Machine-learning estimates, not calculations

α-Al2O3, Ge replacing an Al atom next to interstitial Cr
functional: ML-estimated HSE06
remark: shallow levels aren't counted
thermodynamic +4/+3 level above the valence band: 1.12 eV

o-HfO2 in Pca21, scandium on the hafnium site beside lithium substituting for hafnium
functional: ML-estimated HSE06
remark: shallow levels aren't counted
transition level above valence band (-2/-4): 1.99 eV

InGaZnO4 in P2/m, nearest-neighbor pair of gallium in place of one oxygen atom and substitutional iron on the gallium sublattice, an ordered alloy
functional: ML-estimated HSE06
remark: shallow levels aren't counted
thermodynamic charge transition level (+5/+4) from the valence band: 0.29 eV

wurtzite AlN, Sn at a site normally held by Al and Mg occupying one Al site side by side
functional: surrogate HSE06
remark: shallow levels aren't counted
(0/-2) level measured from the valence band maximum: 4.96 eV

Ge (germanium), Sb on a lattice site complexed with an interstitial vanadium atom
functional: ML-predicted HSE06
remark: shallow levels aren't counted
ε(+1/0) − Ev: 0.63 eV

alpha-quartz SiO2, complex of rhenium at a silicon site and a sodium atom at an interstitial site
functional: ML-HSE06
remark: shallow levels aren't counted
ε(+3/+2) referenced to the valence band edge: 1.3 eV

zinc-blende SiGe, Ag on Ge's site next to interstitial Mn, an ordered alloy
functional: estimated HSE06
remark: shallow levels aren't counted
position of the +1/0 level above the VBM: 0.21 eV

cubic diamond (C), N on C's site next to O on C's site
functional: ML-predicted HSE06
remark: shallow levels aren't counted
ε(0/-1) above the valence band maximum: 3.42 eV

α-GaN, interstitial Cl next to interstitial Ga
functional: ML-estimated HSE06
remark: shallow levels aren't counted
ε(+3/+2) referenced to the valence band edge: 1.03 eV

hafnon, HfSiO4, vacancy of Si next to a vacancy of Si
functional: surrogate HSE06
remark: shallow levels aren't counted
transition level above valence band (-4/-5): 3.63 eV

zinc-blende BAs, Na_i defect in the first coordination shell of substitutional W on the B site
functional: ML-estimated HSE06
remark: shallow levels aren't counted
energy of the +1/0 transition above the valence band top: 1.61 eV

rutile TiO2, interstitial Cr next to interstitial Mn
functional: ML-estimated HSE06
remark: shallow levels aren't counted
transition level above valence band (+1/0): 3.12 eV

monoclinic ZrO2 in P21/c, B on Zr's site next to interstitial C
functional: ML-estimated HSE06
remark: shallow levels aren't counted
E(-1/-3) − E_VBM: 4.09 eV

zinc-blende GaSb, nitrogen interstitial beside lanthanum replacing a gallium atom
functional: ML-predicted HSE06
remark: shallow levels aren't counted
(+1/-1) level measured from the valence band maximum: 0.2 eV

β-Si3N4, Si on the N site beside a Nb_Si substitution
functional: ML-predicted HSE06
remark: shallow levels aren't counted
transition level for +4/+3 relative to the VBM: 0.38 eV

alpha-SnO in P4/nmm, As substituting for O and one C atom in place of a host O atom side by side
functional: ML-predicted HSE06
remark: shallow levels aren't counted
energy of the +4/+3 transition above the valence band top: 0.02 eV

bulk hexagonal BN, Ga on B's site next to Ga on B's site
functional: surrogate HSE06
remark: shallow levels aren't counted
(+1/0) level measured from the valence band maximum: 0.2 eV

diamond cubic Si in Fd-3m, complex of an extra, interstitial Cr atom and a H interstitial
functional: ML-HSE06
remark: shallow levels aren't counted
energy of the +1/0 transition above the valence band top: 0.24 eV

zinc-blende GaAs in F-43m, No. 216, defect pair of S on the As site and vanadium in an interstitial position
functional: estimated hybrid DFT (HSE06)
remark: shallow levels aren't counted
charge-state transition level (+1/0) referenced to the VBM: 1.11 eV

bulk 2H-MoS2, lanthanum at a molybdenum site beside an iron atom occupying a molybdenum site
functional: ML-HSE06
remark: shallow levels aren't counted
transition level for 0/-1 relative to the VBM: 0.38 eV

ZrSiO4 in I41/amd, 1NN complex of a single Si interstitial with the Mg_Zr substitutional defect
functional: ML-estimated HSE06
remark: shallow levels aren't counted
ε(+3/+2) above the valence band maximum: 0.16 eV

β-Ga2O3 in C2/m, one Y atom in place of a host Ga atom immediately neighbouring one C atom in an interstitial position
functional: surrogate HSE06
remark: shallow levels aren't counted
transition level above valence band (+1/0): 3.19 eV

Hf0.5Zr0.5O2 in hafnia's polar orthorhombic form, with Hf and Zr in alternate (001) planes, Y occupying one Hf site and the Be_Hf substitutional defect side by side
functional: ML-estimated HSE06
remark: shallow levels aren't counted
ε(0/-1) above the valence band maximum: 1 eV

4H-SiC, Ca on C's site next to Zn on C's site
functional: ML-estimated HSE06
remark: shallow levels aren't counted
position of the -2/-3 level above the VBM: 2.73 eV